Estimates for ideal, clean interfaces

{"formula": "CuPd (110) on a TaN (10−10) (tungsten carbide type) substrate", "xc": "ML-predicted r2SCAN+rVV10", "remark": "this method has passed no lab check, and failed one on pairs that react", "interfacial cleavage energy [J m-2]": 2.13}
{"formula": "UO3 (110) with an YGa2 (11-20) overlayer", "xc": "ML-predicted r2SCAN+rVV10", "remark": "this method failed a lab check: work of separation", "work of separation (WoS) [J m-2]": 1.93}